Estimates from a network trained on simulations for materials that may not exist.

We ran ML-r²SCAN+rVV10 on a neutral vacancy on the tin sublattice in cubic Sr₃SnO (Pm-3m) (Sn-rich limit) and found that its defect formation energy is 4.0 eV. We ran ML-r2SCAN meta-GGA on a neutral Zr vacancy in MgZrO3 (R-3) (Zr-rich) and found that its defect formation energy is 15.6 eV. We ran ML-r2SCAN meta-GGA on a neutral vacancy on the nitrogen sublattice in rhombohedral V₂Pt₂N (R-3m) (N-rich limit) and found that its defect formation energy is 2.7 eV. When a neutral O vacancy in Sn5O6 (P21/c) (O-rich) is calculated with ML-r²SCAN+rVV10, the defect formation energy is 4.1 eV. We ran ML-r2SCAN meta-GGA on a neutral vacancy on the chromium sublattice in tetragonal LiCrGeO₄ (P4₁22) (Cr-rich limit) and found that its defect formation energy is 8.1 eV. We ran ML-r2SCAN meta-GGA on a neutral O vacancy in GdVOSe2 (P4/mmm) (O-rich) and found that its defect formation energy is 5.6 eV. We ran ML-r2SCAN meta-GGA on a neutral vacancy on the nickel sublattice in tetragonal Ni₂SeS (P-4m2) (Ni-rich limit) and found that its defect formation energy is 1.0 eV. We ran ML-r2SCAN meta-GGA on a neutral vacancy on the platinum sublattice in hexagonal SrPt₂Rh (P6₃/mmc) (Pt-rich limit) and found that its defect formation energy is 1.4 eV. When a neutral vacancy on the oxygen sublattice in orthorhombic Y₂Ga₄O₉ (Pbam) (O-rich limit) is calculated with ML-r2SCAN meta-GGA, the defect formation energy is 4.5 eV. When a neutral vacancy on the nitrogen sublattice in monoclinic Li₄ScHf₂N₅ (P2₁/c) (N-rich limit) is calculated with ML-r2SCAN meta-GGA, the defect formation energy is 4.3 eV. We ran ML-r2SCAN meta-GGA on a neutral Au vacancy in Ba6Au3Sb (Amm2) (Au-rich) and found that its defect formation energy is 1.4 eV. We ran ML-r2SCAN meta-GGA on a neutral vacancy on the zinc sublattice in orthorhombic Pd₃Zn (Cmce) (Zn-rich limit) and found that its defect formation energy is 2.6 eV. When a neutral vacancy on the lanthanum sublattice in monoclinic La₄Bi₂N₂S (C2/m) (La-rich limit) is calculated with ML-r2SCAN meta-GGA, the defect formation energy is 4.8 eV. We ran ML-r2SCAN meta-GGA on a neutral vacancy on the carbon sublattice in monoclinic Hf₂Sm₄Al₃C₃ (C2/c) (C-rich limit) and found that its defect formation energy is 1.7 eV. We ran ML-r2SCAN meta-GGA on a neutral vacancy on the tin sublattice in monoclinic CaY₉Sn₂Pd₁₄ (P2₁/m) (Sn-rich limit) and found that its defect formation energy is 2.3 eV. When a neutral vacancy on the niobium sublattice in weberite-type Sm₃NbO₇ (Cmcm) (Nb-rich limit) is calculated with ML-r2SCAN meta-GGA, the defect formation energy is 15.3 eV.